WCrNiIr (Pmmm) was studied in ML-r²SCAN, where its plasma frequency ω$_p$ equals 5.10 eV.
Within ML-r²SCAN+rVV10, triclinic As$_4$N$_4$SnTiY$_{10}$ (P1, No. 1) is found to have a plasma frequency ω$_p$ of 1.71 eV.
Within ML-r²SCAN, orthorhombic AlAuCaIn (Aem2, No. 39) is found to have a plasma frequency ω$_p$ of 4.41 eV.
tetragonal Ce$_2$FeGe$_4$Mg (P4/mbm, No. 127) was studied in ML-r²SCAN, where its plasma frequency ω$_p$ equals 1.75 eV.